Si₁₆H₃₅C₂₄S₅ in Pmna, native S interstitial (Sᵢ), in the growth limit that most favours this defect by ML-r2SCAN with HSE06 band edges (remark: further charges may be stable) → formation energy for EF in the middle of the band gap 1.6 eV